Learned estimates of DFT results for possibly hypothetical materials (not first-principles results).

scheelite CaWO4, F dopant on an O site (F_O)
functional: ML-r2SCAN with HSE06 band edges
remark: further charges may be stable
acceptor ionization energy (0/-): 5.35 eV

BaAgP (P6_3/mmc), vacancy on the Ag sublattice (V_Ag)
functional: ML-HSE06 hybrid DFT
remark: further charges may be stable
acceptor ionization energy (0/-): 0.00 eV

Na2LiInAs2 (Cmce), vacancy on the Li sublattice (V_Li)
functional: ML-DD-RSH-CAM
remark: further charges may be stable
acceptor ionization energy (0/-): 0.03 eV

LaSe2 (P2_1/c), N dopant on a Se site (N_Se)
functional: ML-r2SCAN+rVV10 with HSE06 band edges
remark: further charges may be stable
acceptor ionization energy (0/-): 0.02 eV

HfSe3 (P2_1/m), N dopant on a Se site (N_Se)
functional: ML-HSE06 hybrid DFT
remark: further charges may be stable
acceptor ionization energy (0/-): 0.40 eV

GeO (Pca21), Al on Ge's site
functional: ML-HSE06 hybrid DFT
remark: further charges may be stable
acceptor ionization energy (0/-): 1.42 eV

Li8N2Te (I41md), Li vacancy
functional: ML-HSE06 hybrid DFT
remark: further charges may be stable
acceptor ionization energy (0/-): 0.50 eV

ordered Mg0.75Cd0.25S (P-43m), S on the Cd site (S_Cd)
functional: ML-HSE06 hybrid DFT
remark: further charges may be stable
acceptor ionization energy (0/-): 2.34 eV

ordered Mg0.125Cd0.875O (P3m1), Li dopant on a Mg site (Li_Mg)
functional: ML-DD-RSH-CAM
remark: further charges may be stable
acceptor ionization energy (0/-): 1.10 eV

ordered Mg0.25Hg0.5Zn0.25Te (I-42m), Ni dopant on a Mg site (Ni_Mg)
functional: ML-r2SCAN+rVV10 with HSE06 band edges
remark: further charges may be stable
acceptor ionization energy (0/-): 0.98 eV

ZrTiO4 (P2/c), Nb on Zr's site
functional: ML-HSE06 hybrid DFT
remark: further charges may be stable
acceptor ionization energy (0/-): 4.07 eV

Na3FeF6 (P21/c), interstitial F
functional: ML-r2SCAN with HSE06 band edges
remark: further charges may be stable
acceptor ionization energy (0/-): 2.29 eV

MgCdSi2P4 (I-4), Li on P's site
functional: ML-HSE06 hybrid DFT
remark: further charges may be stable
acceptor ionization energy (0/-): 1.51 eV

Ra6Ca6Ge5O22 (I4/mmm), Ge vacancy
functional: ML-HSE06 hybrid DFT
remark: further charges may be stable
acceptor ionization energy (0/-): 1.66 eV

ZnAl2O4 (Imma), Zn on the Al site (Zn_Al)
functional: ML-r2SCAN with HSE06 band edges
remark: further charges may be stable
acceptor ionization energy (0/-): 1.28 eV

Nb3SBr7 (P3m1), H at an interstitial site (H_i)
functional: ML-r2SCAN+rVV10 with HSE06 band edges
remark: further charges may be stable
acceptor ionization energy (0/-): 1.32 eV